Learned estimates of DFT results for real and hypothetical materials (not simulated directly).

Task: estimate the ML-DFT (r2SCAN) result for Mn2CaP2 (P-3m1, No. 164).
Answer: optical permittivity ε_opt 10